Estimated by a model fitted to DFT

corundum aluminium oxide (space group R-3c), Cd hopping between interstitial positions, neutral charge state by ML-estimated DFT-r2SCAN -> migration barrier 1.26 eV
InGaZnO4 (space group P2/m), Li on Ga's site next to Mg on In's site, an ordered alloy by estimated DFT-HSE06 -> binding energy Eb for Li_Ga′′ + Mg_In′ → (Li_Ga-Mg_In)′′′ (isolated defects minus complex) -0.7 eV
monoclinic hafnium dioxide (space group P21/c), migration of the P_Hf–V_Hf pair, 3- charge state by estimated DFT-r2SCAN -> migration barrier 4.55 eV
tetragonal zirconium oxide (space group P42/nmc), C hopping between interstitial positions, neutral charge state by estimated DFT-HSE06 -> migration barrier 1.76 eV